# Approximate values from a learned model for materials that may not exist (not simulated directly)

[ML-GW (G0W0@r²SCAN)] Li4O(OH)2 (I4/mmm): estimated band-gap energy = 7.60 eV
[ML-DFT-HSE06] C14H10N2O4FeS4 (P-1): estimated band-gap energy = 1.50 eV
[ML-DFT-HSE06] PMnTe2 (R3m): estimated band-gap energy = 0.00 eV
[ML-DFT-HSE06] Cs2BaZn2O4 (C2/m): estimated band-gap energy = 3.46 eV
[ML-DFT-HSE06] AgRb₃S₂ (R-3c, no. 167): estimated band-gap energy = 3.16 eV
[ML-DFT-HSE06] Ru₃NiAs₂ (Pmc2₁, no. 26): estimated band-gap energy = 0.00 eV
[ML-DFT-HSE06] Y₁₂Te₉PtRh₂ (P-42m, no. 111): estimated band-gap energy = 0.00 eV
[ML-DFT-HSE06] ZnLi₂Si₂B₁₂ (Cmce, no. 64): estimated band-gap energy = 1.98 eV
[ML-DFT-HSE06] Fe₂CoS₃ (Pmmn, no. 59): estimated band-gap energy = 1.70 eV
[ML-DFT-HSE06] RaCu2S2 (I4/mmm): estimated band-gap energy = 1.61 eV
[ML-DFT-HSE06] Zn₅Ag (C2/m, no. 12): estimated band-gap energy = 0.00 eV
[ML-DFT-HSE06] LiYTeSe (P-3m1): estimated band-gap energy = 1.87 eV